A fitted model's guesses for possibly hypothetical materials (not simulated directly):

crystal  symmetry  case  theory  Em [eV]
Cs₈Na₄Zn₂CdO₃F₁₂  P-1, No. 2  O hopping between interstitial positions, ion charge: 1, path: the easiest  ML-HSE06 on a learned potential's paths  0.86